Compound	Space group	System	Theory	Remark	Result
La₂Y₃Ti₆Si₁₃Ag₄(101̄4)	R3̄m, #166	-	ML-r²SCAN	-	work function 3.80 eV
InAsP (P fraction 0.4375)/In₀.₃₁₂₅Al₀.₆₈₇₅As₀.₈₁₂₅Sb₀.₁₈₇₅ interface (substrate: InP(001))	-	-	ML-HSE06 + SOC	this method failed a lab check	electron barrier from the first layer into the second 0.77 eV
CaZr₀.₅Ge₀.₅O₃/YSc₀.₂₅In₀.₇₅O₃ interface (substrate: SrGeO₃(001))	-	-	an ML model of a dielectric-dependent hybrid + SOC	this method failed a lab check	hole barrier from the first layer into the second -0.75 eV
NaNiPd4	P-6m2	-	ML-r²SCAN	-	bulk modulus 125 GPa
amorphous Ge64Al36 oxynitride with 17% N	-	-	an ML model of a learned potential	-	density 3.53 g/cm³
orthorhombic ruthenium diarsenide (010) covered by orthorhombic tantalum(V) nitride (023)	-	-	ML-r2SCAN+rVV10 with HSE06 band edges	-	valence offset (film less substrate) -0.98 eV
ZrHf₃BaPN₄	P6̄m2, #187	Hf–P antisite pair, charge: 0	ML-r²SCAN	-	energy to exchange two nearby atoms 6.37 eV
Ca₃GeO₅(113)	Fmm2, #42	-	ML-r2SCAN+rVV10	-	surface energy 1.26 J/m²
Rb2CdCl4	I4/mmm	(001) surface, from the bulk band edges	ML-r2SCAN+rVV10	-	ionization potential 6.31 eV
CoRhSe3	Pna21	-	ML-r²SCAN	-	shear modulus 56 GPa
crystalline Nb3Re on amorphous HfO2	-	-	ML-r²SCAN	a learned potential made the glass; this method failed a lab check	effective work function 3.86 eV
PaLi₇O₆	R3, #146	Hᵢ defect, in the growth that favours it most	ML-r2SCAN with HSE06 band edges	further charges may be stable	formation energy with Fermi level in mid gap 1.09 eV